Surrogate-model predictions for known or invented materials (not first-principles results).

We ran ML-r2SCAN on Hf<sub>3</sub>AuC<sub>2</sub> (#194) and found that its isochoric specific heat at 298 K is 0.164 J/(g K).
We ran ML-r2SCAN on NaMgBi (I-42m) and found that its isochoric specific heat at 298 K is 0.283 J/(g K).
When ordered Hg<sub>0.2</sub>Zn<sub>0.8</sub>SiAs<sub>2</sub> (#82) is calculated with ML-r2SCAN+rVV10, the isochoric specific heat at 298 K is 0.333 J/(g K).
When Ag4Y2O5 (P21/c) is calculated with ML-r2SCAN+U, the isochoric specific heat at 298 K is 0.340 J/(g K).
When Pd<sub>7</sub>Ga<sub>3</sub> (#12) is calculated with ML-r2SCAN, the isochoric specific heat at 298 K is 0.251 J/(g K).
When Ca<sub>4</sub>VPN<sub>6</sub> (#141) is calculated with ML-r2SCAN, the isochoric specific heat at 298 K is 0.674 J/(g K).
We ran ML-r2SCAN on Ti<sub>2</sub>Ru<sub>2</sub>GaBi (#122) and found that its isochoric specific heat at 298 K is 0.242 J/(g K).
When Ti<sub>2</sub>GeO<sub>5</sub> (#216) is calculated with ML-r2SCAN+U, the isochoric specific heat at 298 K is 0.616 J/(g K).
When Ta<sub>3</sub>Fe<sub>3</sub>MoO<sub>14</sub> (#160) is calculated with ML-r2SCAN+U, the isochoric specific heat at 298 K is 0.385 J/(g K).
We ran ML-r2SCAN+U on Y2MgCoO6 (P21/c) and found that its isochoric specific heat at 298 K is 0.528 J/(g K).
We ran ML-r2SCAN+rVV10 on Sn<sub>2</sub>YSe<sub>3</sub> (#12) and found that its isochoric specific heat at 298 K is 0.259 J/(g K).
We ran ML-r2SCAN on C<sub>2</sub>N<sub>2</sub>S (#164) and found that its isochoric specific heat at 298 K is 0.895 J/(g K).